orthorhombic RhPt9Zn2NbZr5 (No. 38) | ML-r²SCAN | ratio of absorption cross-section to particle volume for a small sphere suspended in water at wavelengths of 700 to 1350 nm: 4.0 μm²/μm³
Ti-terminated Ti5Si3(0001) (Mn5Si3 structure) covered by Re(0001) | ML-r2SCAN+rVV10 | separation between the metal and substrate slabs: 1.6 angstrom